Calculated results with some random noise added

- Si (space group Fd-3m), interstitial H with charge -1, diamond-cubic: approximate HSE06 migration enthalpy (in all three dimensions) 0.31 eV
- In0.5Ga0.5As, with In and Ga in alternate (001) planes (the real alloy is mostly random), substitutional Sn on the In site next to the In monovacancy: approximate HSE06 (remark: Sn_In–v_In can rearrange into a lower defect) transition level for 0/-1 relative to the VBM -0.42 eV
- cubic BN, O on N's site next to Si on B's site: approximate HSE06 binding energy with the Fermi level at the valence band's top -0.85 eV
- zinc-blende GaP (space group F-43m), Cd substituting for Ga paired with a vacant P site: approximate HSE06 (remark: v_P(-3) can rearrange into a lower defect; v_P can rearrange into a lower defect; a lower state of v_P(-3) may be missing) equilibrium binding energy at the conduction band's bottom 0.1 eV
- 4H-SiC, 1NN complex of a single P atom replacing C with substitutional O on the C site: approximate HSE06 binding energy (positive if they attract) (O_C(+2) + P_C(+1) → O_C–P_C(+3)) -1.31 eV
- sinoite (Si2N2O), nearest-neighbor pair of substitutional B on the Si sublattice and an Al atom occupying a Si site: approximate HSE06 binding energy (positive if they attract) (Al_Si(-1) + B_Si(-1) → Al_Si–B_Si(-2)) -0.64 eV
- monoclinic HfO2 (space group P21/c), substitutional scandium on the hafnium sublattice paired with substitutional titanium on the hafnium sublattice: approximate HSE06 depth of the -2/-3 level below the CBM 0.11 eV
- wurtzite AlN (space group P63mc), Zr atom occupying an Al site beside substitutional Zn on the Al sublattice: approximate HSE06 0/-1 thermodynamic level (from VBM) 4.71 eV